compound  symmetry  theory  predicted bandgap energy [eV]
KCu2MoBr8  P-1  ML-r²SCAN+U+rVV10  0.5
K₂BaSnS₄  I-42m, #121  ML-r²SCAN+rVV10  3.1
CdSb32O47  P1  ML-r²SCAN  2.2
PbIn₂O₄  Fd-3m, #227  ML-r²SCAN  2.3
PdAuSb₃  Pm, #6  ML-r²SCAN  0.0
ordered Mg₀.₂₅Zn₀.₇₅O  P-43m, #215  ML-r²SCAN  1.9
Cs₂AlF₆  Fm-3m, #225  ML-r²SCAN  0.0
Rb₂ZnTiS₄  Fddd, #70  ML-r²SCAN+rVV10  2.6